Q: What does ML-r²SCAN give for Y5Rh2 in C2/c?
A: The plasma frequency is 1.8 eV.